Formula, Symmetry, Case, Method, Remark, ε(+/0) − Ev [eV]
Si2(CN2)N2, Aea2, O on N's site, ML-DD-RSH-CAM, further charges may be stable, 3.80
ordered In0.5Al0.5P, No. 160, aluminum vacancy defect, ML-HSE06, further charges may be stable, 0.94
Y3ONSe2, No. 12, hafnium-on-yttrium substitution, ML-HSE06, further charges may be stable, 2.91
CaAu2O4, I41/a, Tm on Ca's site, ML-DD-RSH-CAM, further charges may be stable; 4f levels left out, 3.46
Cu3Y3Sb4, No. 220, hydrogen in an interstitial position, ML-DD-RSH-CAM, further charges may be stable, 0.50
MgBa4Si2N6, No. 70, neodymium-on-barium substitution, ML-r²SCAN with HSE06 band edges, further charges may be stable; 4f levels left out, 2.50
Nb2SiTe4, No. 14, bromine-on-tellurium substitution, ML-r²SCAN+rVV10 with HSE06 band edges, further charges may be stable, 0.23
dirubidium oxide (Rb2O), No. 129, oxygen vacancy defect, ML-HSE06, further charges may be stable, 2.09
Al6Sc17Ba4N3O34, No. 2, oxygen self-interstitial, ML-HSE06, further charges may be stable, 0.51
CaZnF4, I41/a, Zn on Ca's site, ML-HSE06, further charges may be stable, 1.37
CsK2YNb2O8, P-3, Cl on O's site, ML-r²SCAN+rVV10 with HSE06 band edges, further charges may be stable, 4.22
CaGaTe2, I-42d, Li on Ca's site, ML-DD-RSH-CAM, further charges may be stable, 0.22
MgCu2GeTe4, No. 121, neodymium-on-copper substitution, ML-r²SCAN+rVV10 with HSE06 band edges, further charges may be stable; 4f levels left out, 0.59
Ga2CdGeAs4, No. 121, antimony-on-germanium substitution, ML-r²SCAN+rVV10 with HSE06 band edges, further charges may be stable, 0.79
tin monotelluride (SnTe), No. 216, tin-on-tellurium antisite, ML-HSE06, further charges may be stable, 0.06
La4N2Se3, No. 15, indium-on-lanthanum substitution, ML-HSE06, further charges may be stable, 0.37
GaIn2Ge9N15, No. 1, nitrogen vacancy defect, ML-r²SCAN with HSE06 band edges, further charges may be stable, 2.43
dilithium cyanamide (Li2CN2), No. 139, magnesium-on-lithium substitution, ML-HSE06, further charges may be stable, 4.17
Sn2Zr3Se8, No. 12, fluorine-on-selenium substitution, ML-HSE06, further charges may be stable, 0.88
GaKSe2, No. 122, thulium-on-potassium substitution, ML-HSE06, further charges may be stable; 4f levels left out, 2.14
magnesium indate (MgIn2O4), No. 227, indium self-interstitial, ML-DD-RSH-CAM, further charges may be stable, 5.10
copper cadmium germanium sulfide (Cu2CdGeS4), No. 31, germanium-on-copper antisite, ML-HSE06, further charges may be stable, 1.55
ScVO4, I41/amd, V on Sc's site, ML-HSE06, further charges may be stable, 1.92
niobium trisulphide (NbS3), No. 2, iodine-on-sulfur substitution, ML-r²SCAN+rVV10 with HSE06 band edges, further charges may be stable, 0.54